Estimates, from a fitted model

Each compound, then its ML-estimated average volume per atom [Å^3]
FeCr2KO8 is 15.2
TbSb3Os is 23
Rb3AsO8 (P-1) is 16.9
Mn2NdCaO6 (P-1) is 11.1
Pt2MoO5 (P2_1/c) is 12.9
Sc3SiC (Pm-3m) is 17.1
MnRbP4O12 (P2_1) is 14.0
Ag15P4O16Br3 is 15.2
NaP5Pb2O15 is 13.4
ErZn3N3 is 12.2
Cs2Li0.96Na0.04AlF6 is 16.4
K3NaS2 is 29
NbAsF10 is 15.4
BrIrO4Re is 16.9
Ho3Al2Te3F9 is 18.1
Dy4Ga12Co is 18.3